compound; space group; theory; result
RbSbBrF3; P-1; ML-DFT-HSE06; electronic part of the relative permittivity (εel) 2.73
Be4TeS3; Pmn2_1; ML-r2SCANh; electronic part of the relative permittivity (εel) 5.32
Bi4ZnSi3O13; P6_3; ML-DFT-HSE06; electronic part of the relative permittivity (εel) 3.97
Ca2PO3N; Pnma; ML-DFT-r2SCAN; ε∞ (r2SCAN) 3.35